Estimated by a model fitted to DFT

[ML-estimated r2SCAN+rVV10] Ta2Ni(110) grown on BaMg2Bi2(0001) (remark: this method failed a lab check: work of separation): interfacial work of separation = 2.74 J m-2
[ML-estimated r2SCAN+rVV10] BaMoO3(100) grown on Si(100) (remark: this method failed a lab check: work of separation): interfacial work of separation = 2.7 J m-2
[ML-estimated r2SCAN+rVV10] RbHoS2(10-14) grown on BaZnOS(010): interfacial work of separation = 0.51 J m-2
[ML-estimated r2SCAN+rVV10] LaOBr(001) covered by Ti(0001) (remark: this method failed a lab check: a work of adhesion's change between two substrates): interfacial work of separation = 0.76 J m-2
[ML-estimated r2SCAN+rVV10] Gd3NbO7(100) grown on CuAlS2(110): interfacial work of separation = 1.76 J m-2
[ML-estimated r2SCAN+rVV10] ScTaO4(110) grown on CaMoO4(001): interfacial work of separation = 1.27 J m-2
[ML-estimated r2SCAN+rVV10] YZn(110) grown on AcH2(111): interfacial work of separation = 1.52 J m-2
[ML-estimated r2SCAN+rVV10] P63/mmc Zr2InN(0001) on P63/mmc AuSn(10-10): interfacial work of separation = 3.04 J m-2
[ML-estimated r2SCAN+rVV10] Y2Si2O7(110) covered by Cu(001) (remark: this method failed a lab check: a work of adhesion's change between two substrates): interfacial work of separation = 1.03 J m-2
[ML-estimated r2SCAN+rVV10] Ni3Si(110) grown on KHoS2(10-14) (remark: this method failed a lab check: work of separation): interfacial work of separation = 1.75 J m-2
[ML-estimated r2SCAN+rVV10] Ag(100) grown on Ti2O(10-10): interfacial work of separation = 3.12 J m-2
[ML-estimated r2SCAN+rVV10] InTe(110) grown on TaB2(10-12): interfacial work of separation = 1.98 J m-2
[ML-estimated r2SCAN+rVV10] I4/mmm MoSi2(001) on C2/m CuAl(10-1): interfacial work of separation = 2.67 J m-2
[ML-estimated r2SCAN+rVV10] Ti6Ge5(110) grown on Ti6O(10-10): interfacial work of separation = 3.92 J m-2
[ML-estimated r2SCAN+rVV10] Pt3Te4(0001) grown on MgWO4(010) (remark: this method failed a lab check: work of separation): interfacial work of separation = 0.32 J m-2
[ML-estimated r2SCAN+rVV10] P4/mmm TiAl(001) on P63/mmc Ti3SiC2(10-12): interfacial work of separation = 4.16 J m-2